Rough figures, taken from calculations and perturbed at random

According to approximate HSE06, one S atom in place of a host O atom paired with Si on the Hf sublattice at nearest-neighbour distance in monoclinic HfO2 (P21/c) (remark: a level of S_O–Si_Hf may be missing) has an equilibrium binding energy at mid-gap of 2.27 eV.

At the approximate HSE06 level, interstitial F in the first coordination shell of the Fe-on-Ga substitution in wurtzite GaN (remark: Fe_Ga–F_i(+1) can rearrange into a lower defect; Fe_Ga–F_i can rearrange into a lower defect; F_i can rearrange into a lower defect) shows a complex binding energy for total charge +1 of -0.07 eV.

At the approximate r2SCAN level, the Ga_Si–V_Si complex [-2] in SiC (F-43m) (3C, unpaired electrons: 3) (remark: The lowest form has the vacancy as far from the guest as the definition allows, so they may repel, and be kept together only by the definition; If the spin changes on the way, to 1 unpaired electrons, the barrier in r2SCAN could be as low as 3.69 eV; If the spin changes on the way, to 1 unpaired electrons, the barrier in HSE06 could be as low as 3.60 eV) shows a migration barrier (in all three dimensions) of 3.75 eV.